{"compound": "Ba0.5Sr0.5TiO3/La0.5Y0.5ScO3 on KTaO3(001)", "method": "an ML model of a dielectric-dependent hybrid + SOC", "remark": "this method failed a lab check", "barrier height for electrons going from Ba0.5Sr0.5TiO3 to La0.5Y0.5ScO3 [eV]": 2.77}
{"compound": "β-Al1.25In0.5Ga0.25O3/β-Al1.25In0.25Ga0.5O3 on β-Ga2O3(001)", "method": "an ML model of a dielectric-dependent hybrid + SOC", "remark": "this method failed a lab check", "barrier height for electrons going from β-Al1.25In0.5Ga0.25O3 to β-Al1.25In0.25Ga0.5O3 [eV]": 0.22}
{"compound": "Ba0.5Ca0.5TiO3/AgTaO3 on Ba0.5Pb0.5TiO3(001)", "method": "an ML model of a dielectric-dependent hybrid + SOC", "remark": "this method failed a lab check", "barrier height for electrons going from Ba0.5Ca0.5TiO3 to AgTaO3 [eV]": 0.24}
{"compound": "β-(InxGa1−x)2O3 (x = 0.25)/β-Al0.75In0.5Ga0.75O3 heterostructure, (−201) orientation, at the in-plane lattice constant of β-Ga2O3", "method": "an ML model of a dielectric-dependent hybrid + SOC", "remark": "this method failed a lab check", "barrier height for electrons going from β-In0.5Ga1.5O3 to β-Al0.75In0.5Ga0.75O3 [eV]": 0.36}